Cr(110) bonded to Pd₂Si(112̄1); ML-r2SCAN+rVV10 (remark: this method failed a lab check); ideal work of separation: 3.70 J m⁻²
Rh2Ni2Pt3 (C2/m); ML-DFT-r2SCAN; estimated band-gap energy: 0.00 eV
PbB₂S₄ (Cccm); ML-DFT-r2SCAN; electron effective mass: 0.64 m_0
β-Al₀.₅In₀.₂₅Ga₁.₂₅O₃–β-Al₁.₂₅In₀.₅Ga₀.₂₅O₃ heterointerface, coherently strained to (2̄01)-oriented β-Al₀.₂₅In₀.₂₅Ga₁.₅O₃; an ML model of a dielectric-dependent hybrid + spin-orbit coupling (remark: this method failed a lab check); conduction band offset of β-Al₁.₂₅In₀.₅Ga₀.₂₅O₃ with respect to β-Al₀.₅In₀.₂₅Ga₁.₂₅O₃: 0.40 eV
orthorhombic AlTaO₄(001)/hexagonal MoSe₂(0001) interface; ML-r2SCAN+rVV10 with HSE06 band edges; valence band offset of AlTaO₄ with respect to MoSe₂: -3.51 eV
WNiGa (P-62m), (11-21) surface; ML-RPBE; ΔE_C (RPBE): 1.51 eV
glassy Si₀.₇₃Al₀.₂₇O₁.₆N₀.₁₈; ML-r2SCAN+rVV10 (remark: a learned potential made the glass); formation energy E_f: -2.77 eV atom⁻¹
TiSn₂S₄ (P4₁22), for T = 300 K; ML-DFT-r2SCAN; isotope-pure lattice thermal conductivity (LTC): 0.99 W/(m K)
glassy Sb₇₇Ge₂₃; ML-r2SCAN+rVV10 (remark: a learned potential made the glass); ρ: 5.92 g cm⁻³
Pnma SrRuO3(010) on P6/mmm ScB2(10-11); ML-r2SCAN+rVV10 (remark: this method failed a lab check); ideal work of separation: 4.40 J m⁻²
CdTeAs₂ (I4̄2d); ML-DFT-r2SCAN (remark: without LO-TO splitting); highest Γ-point phonon frequency: 219 1/cm
Bi₄BaO₆Cl₂ (I4/mmm); ML-r2SCAN+rVV10; shear modulus of elasticity: 30.7 GPa
ZnMgNa₂P₂ (Pna2₁), (1 0 0)-oriented surface; ML-DFT-r2SCAN; surface energy: 0.60 J m⁻²
ReO3-type scandium(III) fluoride, (1 1 0)-oriented surface, from the bulk band edges; ML-DFT-r2SCAN; E_vac − E_VBM: 11.35 eV
amorphous Au0.6Sc0.4O1.5 on GaN; ML-r2SCAN with hybrid band edges (remark: a learned potential made the glass; this method failed a lab check); conduction band offset (Au₀.₆Sc₀.₄O₁.₅ relative to GaN): 0.61 eV
CaInGaS4 (Cmcm), (110) surface, from the bulk band edges; ML-DFT-HSE06; E_vac − E_VBM: 6.82 eV
ZnCdSe (Zn content 50%)–Al₀.₂₅Ga₀.₇₅As₀.₃₇₅Sb₀.₆₂₅ heterointerface, coherently strained to (110)-oriented AlAs; ML-HSE06 + spin-orbit coupling (remark: this method failed a lab check); conduction band offset of Al₀.₂₅Ga₀.₇₅As₀.₃₇₅Sb₀.₆₂₅ with respect to Zn₀.₅Cd₀.₅Se: 0.44 eV
CsCr3S5 (C2/m); ML-DFT-r2SCAN; effective mass (holes): 3.3 m_0
TeSe (P1), Se–Te antisite pair, charge: 0; ML-r2SCAN+rVV10; energy cost of swapping two nearby atoms: 0.04 eV
glassy SiO₂-Al₂O₃-CaO (molar ratio 78:9.9:12.1); ML-r2SCAN with HSE06's shift (remark: a learned potential made the glass; this method failed a lab check); estimated Tauc bandgap Eg: 6.95 eV
Co2Ir (Fd-3m), (331) surface; ML-DFT-r2SCAN; surface energy: 2.62 J m⁻²
glassy Al₂O₃/In₂O₃-doped MgO (7.7 mol% Al₂O₃ and 2.8 mol% In₂O₃); ML-r2SCAN+rVV10 (remark: a learned potential made the glass); formation energy E_f: -2.83 eV atom⁻¹
InGaAs (In content 25%)–Al₀.₃₁₂₅Ga₀.₆₈₇₅As₀.₇₅Sb₀.₂₅ heterointerface, coherently strained to (001)-oriented GaAs; ML-HSE06 + spin-orbit coupling (remark: this method failed a lab check); conduction band offset of Al₀.₃₁₂₅Ga₀.₆₈₇₅As₀.₇₅Sb₀.₂₅ with respect to In₀.₂₅Ga₀.₇₅As: 0.55 eV
monolayer HfSe₂ in contact with Ti₃C₂Cl₂; ML-r2SCAN+rVV10; energy per unit area to separate the interface into unrelaxed slabs: 0.24 J m⁻²
Pd₁₈Os₃Nb₂₂O₁₃ (Cm), (0 1 0)-oriented surface; ML-DFT-r2SCAN; F adsorption energy (r2SCAN): -2.16 eV
Ta₃Al/a-HfSiO₄ interface; ML-DFT-r2SCAN (remark: a learned potential made the glass); work per unit area to separate the interface without relaxation: 1.65 J m⁻²
NbRbOBr₄ (C2), neutral vacant Br site, Br-rich limit; ML-DFT-r2SCAN; formation energy E_f: 2.12 eV
SnHf₂O₅ (Pnma); ML-r2SCAN+rVV10; electron effective mass: 0.83 m_0
AuFrH₂ (R3̄m); ML-r2SCAN+rVV10; compression modulus: 16.3 GPa
dilithium sulfide (P4/nmm); ML-DFT-HSE06; estimated band-gap energy: 4.33 eV
AlAsP (P content 50%)–In₀.₀₆₂₅Al₀.₁₈₇₅Ga₀.₇₅As₀.₃₇₅P₀.₆₂₅ heterointerface, coherently strained to (001)-oriented AlAs₀.₅P₀.₅; ML-HSE06 + spin-orbit coupling (remark: this method failed a lab check); conduction band offset of In₀.₀₆₂₅Al₀.₁₈₇₅Ga₀.₇₅As₀.₃₇₅P₀.₆₂₅ with respect to AlAs₀.₅P₀.₅: 0.41 eV
AlInLi₂Se₄ (I4̄); ML-r2SCAN+rVV10 (remark: without LO-TO splitting); highest Γ-point phonon frequency: 406 1/cm